Learned estimates of DFT results for materials that may not exist:

cubic La8InAl7O24 (#221), (110) slab, from the bulk band edges | ML-r²SCAN | ionisation energy: 6.56 eV
V2Pt4O9 (I-4), (102) surface, from the bulk band edges | ML-r²SCAN | ionisation energy: 5.48 eV
Na2Mg2SiGeO7 (Pnnm) | ML-HSE06 | predicted band gap Eg: 5.53 eV
orthorhombic Ba3HfF10 (#63), point defect Va_{F} | ML-DD-RSH-CAM (remark: further charges may be stable) | charge-state transition level (0/+) referenced to the VBM: 8.97 eV
Hf3Rh5 on Ga2AsSb(110) | ML-r2SCAN with HSE06 band edges (remark: this method failed a lab check) | n-type SBH: 0.10 eV
trigonal Sr2BeCd3P4 (#164), (02-21) slab | an ML model of the study of adsorption in HSE06+D4 (starting from r2SCAN's structures) | adsorption energy E_ads of CO calculated using HSE06 with the D4 dispersion correction: -0.56 eV
a-HfO2 with a crystalline Nb3YN4 overlayer, with 4.5 interfacial O atoms per nm² | ML-r²SCAN (remark: a learned potential made the glass; this method failed a lab check) | effective work function: 4.52 eV
rhombohedral CdZnSe2 (#160), zinc vacancy (Va_{Zn}) diffusion, ion charge: 2, path: the easiest | ML-HSE06 on a learned potential's paths | Em: 1.17 eV
tetragonal HoRh2SnAs (#129) | ML-r²SCAN | shear modulus: 39.6 GPa
monoclinic Sb2Ti4O11 (#12), Sb and Ti on each other's sites, charge: 0 | ML-r²SCAN | formation energy of a pair of neighbouring anti-site defects: 1.79 eV
monolayer PtSe2 on Ga(010) | ML-r2SCAN+rVV10 | work per unit area to rigidly separate the interface: 0.87 J/m2
hexagonal InGaO3(10-12)/HfO2(001) (Pbca) heterojunction | ML-r2SCAN+rVV10 with HSE06 band edges | valence band step from the substrate to the film: 0.04 eV
Cu3Au(111)/BaO-terminated BaZrO3(001) interface | ML-r2SCAN+rVV10 (remark: this method failed a lab check) | interface separation energy: 0.81 J/m2
B0.69Sr0.31OxNy glass (N/(N+O) = 0.18) | ML-r2SCAN with HSE06's shift (remark: a learned potential made the glass; this method failed a lab check) | predicted Eg (Tauc): 5.36 eV
beta-ThCl4, point defect H_{i}, under the most favorable growth conditions for the defect | ML-r2SCAN+rVV10 with HSE06 band edges (remark: further charges may be stable) | formation energy with the Fermi level at midgap: 1.71 eV
Ta7(P2O7)8 (P-1) | ML-r²SCAN | bulk modulus K: 51.3 GPa
InP0.5625As0.4375/Ga0.875Al0.125As heterojunction (substrate: Zn0.4375Cd0.5625Se(001)) | ML-HSE06 with spin–orbit coupling (remark: this method failed a lab check) | valence band step from the second layer to the first layer: -0.26 eV
Si0.57Sc0.27Ti0.16O1.865 glass | ML-r²SCAN (remark: a learned potential made the glass) | predicted bandgap with tail states: 3.34 eV
cubic Li(111) on top of cubic ZnTe(110) | ML-r2SCAN+rVV10 with HSE06 band edges (remark: this method failed a lab check) | n-type SBH: 0.77 eV
Au3Be (Cmcm) | ML-r²SCAN | bulk modulus K: 145 GPa
tetragonal NiRhPdIn (#119) | ML-r²SCAN | formation energy from the elements: -0.23 eV per atom
tetragonal CsAgC2 (#131) | ML-r²SCAN | electron effective mass: 0.54 m_e
hexagonal Pd2Si(11-21) on top of rhombohedral GeTe(11-20) | ML-r2SCAN+rVV10 with HSE06 band edges (remark: this method failed a lab check) | n-type SBH: 0.67 eV
triclinic CaLa4Cu6S10 (#2) | ML-r²SCAN | electron effective mass: 1.37 m_e